monoclinic Cl$_{2}$I$_{2}$Zr (space group C2/m) / ML-r2SCAN+rVV10 / hole effective mass m$_{h}$* 1.56 m_e
monoclinic Cl$_{4}$NaOOs (space group C2/m) / ML-r2SCAN+rVV10, without spin-orbit coupling, averaged at 300 K, over all directions / average hole effective mass 1.20 m_e
CaPbSnSe3 (space group P3m1), Se on Ca's site, in the growth that favours it most / ML-r2SCAN+rVV10 with HSE06 band edges (remark: further charges may be stable) / defect formation enthalpy with the Fermi energy at midgap 0.96 eV
spinel Co$_{3}$O$_{4}$ (100) on a L12 CuAu$_{3}$ (100) substrate / ML-r2SCAN+rVV10 (remark: this method failed a lab check) / work of separation (WoS) 2.19 J/m²
Au (111) deposited on GaN (10$\bar{1}$0) (wurtzite structure) / ML-r2SCAN+rVV10 with HSE06 band edges / E$_{c}$ − E$_{F}$ at the interface 1.59 eV
hexagonal CrS$_{3}$Sc (space group P6$_{3}$22), Sc$_\text{i}$ migration, ion charge: 2, path: the easiest / ML-r2SCAN+rVV10 on a learned potential's paths / migration barrier 1.73 eV
Ti$_{3}$Sb/AlGaN$_{2}$ (000$\bar{1}$) interface / ML-r2SCAN with HSE06 band edges (remark: this method failed a lab check) / E$_{c}$ − E$_{F}$ at the interface 1.13 eV
hexagonal LaPd$_{2}$Si (space group P6$_{2}$22) / ML-r²SCAN / ρ(300 K) 87 uOhm cm
cubic AlInSc$_{2}$ (space group Fm$\bar{3}$m) / ML-r²SCAN / estimated E$_{g}$ 0.00 eV
monoclinic AgInMgS$_{3}$ (space group P2$_{1}$/m), tin substituting for indium (Sn$_\text{In}$), in the growth that favours it most / ML-r2SCAN with HSE06 band edges (remark: further charges may be stable) / defect formation enthalpy with the Fermi energy at midgap 0.34 eV
BaNd2Te4 (space group I-42d), (321) surface / ML-r2SCAN+rVV10 / surface energy per unit area 0.66 J/m²
Zn$_{0.875}$Cd$_{0.125}$Se$_{0.1875}$Te$_{0.8125}$/Zn$_{0.5}$Cd$_{0.5}$Se$_{0.5625}$Te$_{0.4375}$ interface (substrate: InAs(001)) / ML-HSE06 + spin-orbit coupling (remark: this method failed a lab check) / valence-band offset (Zn$_{0.875}$Cd$_{0.125}$Se$_{0.1875}$Te$_{0.8125}$ minus Zn$_{0.5}$Cd$_{0.5}$Se$_{0.5625}$Te$_{0.4375}$) 0.27 eV
monoclinic LaMgO$_{6}$SrTa (space group Pc), yttrium substituting for magnesium (Y$_\text{Mg}$) / ML-HSE (remark: further charges may be stable) / transition level ε(0/1+) measured from the VBM 5.16 eV
tetragonal O$_{11}$Ra$_{6}$Sc$_{24}$V(201) surface (space group P$\bar{4}$) / ML-r²SCAN / surface energy per unit area 0.69 J/m²
IrO$_{2}$ (110)/1L-α-In$_{2}$Se$_{3}$ (octahedral In down) junction / ML-r2SCAN+rVV10 with HSE06 band edges (remark: this method failed a lab check) / E$_{c}$ − E$_{F}$ at the interface 0.13 eV
triclinic MgMn$_{6}$S$_{2}$Se$_{14}$Y$_{2}$ (space group P$\bar{1}$) / ML-r2SCAN+rVV10 / estimated E$_{g}$ 0.00 eV